Estimated by a model fitted to DFT

| crystal | space group | system | theory | remark | result |
|---|---|---|---|---|---|
| monoclinic HfO2 | P21/c | S on O's site next to interstitial Fe | surrogate HSE | shallow levels aren't counted | transition level below conduction band (+7/+5) 4.83 eV |
| 4H-SiC | - | copper-oxygen pair (Cu_i–O_Si) | ML-estimated HSE | - | binding energy (positive if they attract) (Fermi level at the valence band's top) -0.19 eV |